Estimated by a model fitted to DFT

MgB2(10-10) [P6/mmm] grown on CaPtF6(01-12) [R-3]
functional: ML-predicted r²SCAN+rVV10
remark: this method failed a lab check: work of separation
work of separation: 4.2 J/m2

Ca2SiO4(100) [Pnma] grown on Bi2MgO6(110) [P42/mnm]
functional: ML-predicted r²SCAN+rVV10
work of separation: 1.1 J/m2